Machine-learning estimates, not calculations

ML-hybrid DFT (HSE06) run on wurtzite GaN, Mg-Ni pair (Mg(Ga)–Niᵢ) finished: association energy (energy released on pairing) for neutral pair from neutral constituents = 2.64 eV
ML-estimated hybrid DFT (HSE06) run on 4H-SiC [P6₃mc], pair made of Ge replacing Si and the vanadium interstitial finished: association energy (energy released on pairing) for Ge(Si) (q = 0) + vanadiumᵢ (q = 0) → (Ge(Si)–vanadiumᵢ) (q = 0) = 0.02 eV
ML-predicted hybrid DFT (HSE06) run on C [Fd-3m], Bi on C's site next to Li on C's site finished: association energy (energy released on pairing) for Fermi energy at the conduction band edge = 2.64 eV
ML-hybrid DFT (HSE06) run on wurtzite AlN [P63mc], Na on Al's site next to S on N's site finished: association energy (energy released on pairing) for Fermi energy at mid-gap = 1.45 eV
ML-predicted hybrid DFT (HSE06) run on monoclinic HfO₂, vacancy-K pair (Vac(Hf)–Kᵢ) finished: association energy (energy released on pairing) for Vac(Hf) (q = -2) + Kᵢ (q = +1) → (Vac(Hf)–Kᵢ) (q = -1) = 3.04 eV
ML-hybrid DFT (HSE06) run on wurtzite ZnO [P63mc], Cd on Zn's site next to interstitial N finished: association energy (energy released on pairing) for Cd(Zn) (q = 0) + Nᵢ (q = -1) → (Cd(Zn)–Nᵢ) (q = -1) = 0.12 eV
surrogate hybrid DFT (HSE06) run on zinc-blende SiGe [F-43m], P on Ge's site next to Pt on Ge's site, an ordered alloy finished: association energy (energy released on pairing) for P(Ge) (q = +1) + Pt(Ge) (q = -1) → (P(Ge)–Pt(Ge)) (q = 0) = 0.4 eV
ML-predicted hybrid DFT (HSE06) run on zinc-blende ZnSe [F4̄3m], Cl-Si pair (Cl(Se)–Si(Zn)) finished: association energy (energy released on pairing) for Cl(Se) (q = +1) + Si(Zn) (q = 0) → (Cl(Se)–Si(Zn)) (q = +1) = 0.67 eV
ML-hybrid DFT (HSE06) run on 2H-MoS2 [P63/mmc], vacancy of S next to interstitial N finished: association energy (energy released on pairing) for Fermi energy at the valence band edge = 1.78 eV
estimated hybrid DFT (HSE06) run on MgO [Fm3̄m], Be-N pair (Be(Mg)–N(O)) finished: association energy (energy released on pairing) for Be(Mg) (q = 0) + N(O) (q = 0) → (Be(Mg)–N(O)) (q = 0) = 0.53 eV
surrogate hybrid DFT (HSE06) run on beta-Si₃N₄, C-O pair (Cᵢ–Oᵢ) finished: association energy (energy released on pairing) for Cᵢ (q = -2) + Oᵢ (q = -2) → (Cᵢ–Oᵢ) (q = -4) = -0.89 eV
surrogate hybrid DFT (HSE06) run on HfSiO4 [I41/amd], N on O's site next to Se on O's site finished: association energy (energy released on pairing) for N(O) (q = -1) + Se(O) (q = 0) → (N(O)–Se(O)) (q = -1) = 0.09 eV
ML-hybrid DFT (HSE06) run on wurtzite BeO [P6₃mc], Na-Zn pair (Na(Be)–Zn(Be)) finished: association energy (energy released on pairing) for Na(Be) (q = -1) + Zn(Be) (q = -2) → (Na(Be)–Zn(Be)) (q = -3) = -0.85 eV
surrogate hybrid DFT (HSE06) run on alpha-quartz SiO2 [P3221], S on O's site next to interstitial F finished: association energy (energy released on pairing) for neutral pair from neutral constituents = 1.96 eV
ML-estimated hybrid DFT (HSE06) run on sinoite (Si₂N₂O), vacancy-Mn pair (Vac(Si)–Mnᵢ) finished: association energy (energy released on pairing) for Vac(Si) (q = 0) + Mnᵢ (q = +1) → (Vac(Si)–Mnᵢ) (q = +1) = 4.88 eV
ML-predicted hybrid DFT (HSE06) run on diamond-cubic Ge [Fd3̄m], Li-O pair (Liᵢ–Oᵢ) finished: association energy (energy released on pairing) for Fermi energy at the valence band edge = 0.38 eV
ML-estimated hybrid DFT (HSE06) run on corundum (Al₂O₃), Sc-Cu pair (Sc(Al)–Cuᵢ) finished: association energy (energy released on pairing) for Sc(Al) (q = 0) + Cuᵢ (q = -1) → (Sc(Al)–Cuᵢ) (q = -1) = 1.26 eV
ML-predicted hybrid DFT (HSE06) run on c-In₂O₃, Fe-Ni pair (Feᵢ–Niᵢ) finished: association energy (energy released on pairing) for Feᵢ (q = +1) + Niᵢ (q = 0) → (Feᵢ–Niᵢ) (q = +1) = 0.27 eV
estimated hybrid DFT (HSE06) run on cubic Y2O3 [Ia-3], Li on Y's site next to Zn on Y's site finished: association energy (energy released on pairing) for Fermi energy at mid-gap = -0.21 eV
ML-predicted hybrid DFT (HSE06) run on romarchite (SnO), F-Li pair (F(O)–Liᵢ) finished: association energy (energy released on pairing) for Fermi energy at the valence band edge = -0.18 eV
ML-hybrid DFT (HSE06) run on rutile SnO₂, Si-Ta pair (Si(Sn)–Ta(Sn)) finished: association energy (energy released on pairing) for Fermi energy at the conduction band edge = 0.21 eV
ML-estimated hybrid DFT (HSE06) run on monoclinic Ga₂O₃, Nb-Te pair (Nb(Ga)–Te(O)) finished: association energy (energy released on pairing) for Nb(Ga) (q = +2) + Te(O) (q = 0) → (Nb(Ga)–Te(O)) (q = +2) = 0.11 eV